These calculated values have been blurred a little, so none is exact

wurtzite GaN, Mn_Ga substitutional defect and a single Mg atom replacing Ga on neighbouring sites by approximate HSE06 => binding energy (positive if they attract) (Mg_Ga(-1) + Mn_Ga(+2) → Mg_Ga–Mn_Ga(+1)) 1.15 eV
low quartz (SiO2), Al at a Si site beside an Al atom occupying a Si site by approximate HSE06 => binding energy (positive if they attract) (Al_Si(-1) + Al_Si(-1) → Al_Si–Al_Si(-2)) -1.19 eV
β-Ga2O3 (C2/m), Ca on Ga's site next to Zr on Ga's site by approximate HSE06 => pair binding energy at total charge +1 0.13 eV